Note: every value here is a machine-learned estimate of the named method's result; none was calculated or measured. Some random noise has been added.

The ML-estimated r2SCAN+rVV10 prediction for the work of separation of W(110)/IrO2(100) (rutile structure) with H at a dose of 7.1e14 cm^-2 between film and substrate (remark: this method has passed no lab check, and failed one on pairs that react) is 3.62 J/m².
Here the relaxed film-substrate work of separation for the CuAu(101)-on-Ti-ended aluminium diboride-type TiB2(0001) interface carrying 5.3 atoms/nm² of Cr (remark: this method has passed no lab check, and failed one on pairs that react) is given by ML-estimated r2SCAN+rVV10 as about 3.9 J/m².
For a layer of Bi(0001) on a substrate of MnP-type NiSi(111) with Mg at a dose of 8.8e14 cm^-2 sandwiched between them (remark: not checked against measurements), we find the ML-estimated r2SCAN relaxed work of separation (impurity left on the energetically preferred surface) to be 0.8 J/m2.
Here the relaxed work of adhesion for rutile-type RuO2(110) coated with Ir(001), with 11.5 atoms of C per square nanometre at the boundary (remark: not checked against measurements) is given by ML-estimated r2SCAN as about 2.7 J/m².
The ML-estimated r2SCAN prediction for the relaxed work of separation (cost per unit area of detaching the film, with the impurity on the more favourable face) of a layer of Sn(100) on a substrate of Li2O(111) (antifluorite structure) with 5.1 atoms of P per square nanometre sandwiched between them (remark: not checked against measurements) is about 0.34 J/m2.
The film-substrate work of separation (including relaxation, with the impurity remaining on the surface where it is more stable) for Pb(111) deposited over 5.4e14 atoms/cm² of H on V-ended V2AlC(0001) (211 MAX structure) (remark: this method has passed no lab check, and failed one on pairs that react), according to ML-estimated r2SCAN+rVV10, is 1.91 J/m2.
ML-estimated r2SCAN puts the work of adhesion (energy per area to part the interface into relaxed surfaces, leaving the impurity where the energy is lower) for Ir(111) bonded to HfO2(110) (polar orthorhombic hafnia structure) with S at 0.82 monolayer coverage in between (remark: not checked against measurements) at 0.24 J/m2.
The ML-estimated r2SCAN functional places the relaxed separation energy per unit area for a film of Au(001) on Ru-ended RuSi(111) (caesium chloride structure) with Si at 11.9 atoms per nm² at the interface (remark: not checked against measurements) at about 1.7 J/m2.
The entry for Cu(111) bonded to rhombohedral MoB2-type MoB2(10-14) with 11.4 atoms/nm² of S in between (remark: not checked against measurements) records the ML-estimated r2SCAN relaxed work of adhesion as about 0.31 J/m2.
The relaxed separation work (lower of the values for leaving the impurity on the film or on the substrate) that ML-estimated r2SCAN assigns to the Cr(110)/rock salt-type NbN(001) stack with 6.9e14 atoms/cm² of B between the layers (remark: not checked against measurements) is 3.5 J/m2.
Note on RuAl(110) on Sr-ended orthorhombic perovskite-type SrZrO3(101) with F at 1/4 monolayer coverage where the two meet (remark: not checked against measurements): relaxed work of separation with ML-estimated r2SCAN is about 0.8 J/m².
Evaluating the work of separation for the Bi(0001)/A-type sesquioxide-type La2O3(0001) boundary decorated with 11.6 atoms of H per square nanometre (remark: not checked against measurements) with ML-estimated r2SCAN gives 0.10 J/m2.
When Rh(111) bonded to LiF(001) (rock salt structure) with an amount of O equivalent to 1/3 ML in between (remark: this method failed a lab check: a work of adhesion's change between two substrates) is treated with ML-estimated r2SCAN+rVV10, the separation energy per unit area (after relaxation, impurity kept on the side that minimizes the energy) is 0.4 J/m².
In the ML-estimated r2SCAN+rVV10 description of the interface between RuAl(110) and YF3(111) (β-YF3 structure) containing H impurities at 1.2e15 cm⁻² (remark: this method failed a lab check: a work of adhesion's change between two substrates), the work of separation (relaxed, with the impurity staying on whichever surface gives the lower energy) is 0.6 J/m2.
